ZrTaTiSn2Ir (Amm2) by ML-r2SCAN meta-GGA -> Drude plasma frequency 2.1 eV
Cs3TeO4F (P-43m) by ML-HSE06 hybrid DFT -> predicted energy gap 5.0 eV
Nb$_{3}$Ga$_{2}$–AlGaAs$_{2}$ (001) interface by ML-r2SCAN meta-GGA -> interfacial energy per unit area (γ$_{int}$) 1.0 J m⁻²
tetragonal barium hafnium nitride BaHfN$_{2}$ (P4/nmm, tetragonal), La substituting for Ba (La$_\text{Ba}$), at the allowed chemical potentials that minimize its formation energy by ML-r2SCAN with HSE06 band edges (remark: further charges may be stable) -> defect formation energy E^f for a mid-gap Fermi level -0.7 eV
CoMnSe3 (C2/m) by ML-HSE06 hybrid DFT -> predicted energy gap 0.0 eV
orthorhombic LaAu$_{5}$Ga$_{2}$ intermetallic (Immm, orthorhombic) by ML-r2SCAN meta-GGA -> compression modulus 105 GPa
tetragonal cadmium zinc selenide CdZnSe$_{2}$ (P-4m2, tetragonal), Cr substituting for Cd (Cr$_\text{Cd}$) by ML-r2SCAN+rVV10 with HSE06 band edges (remark: further charges may be stable) -> (+1/0) donor level above the valence band 0.6 eV
triclinic La$_{2}$ErBi$_{2}$Sb$_{2}$IO$_{13}$ (P-1, triclinic) by ML-HSE06 hybrid DFT -> high-frequency dielectric constant ε$_{∞}$ 4.5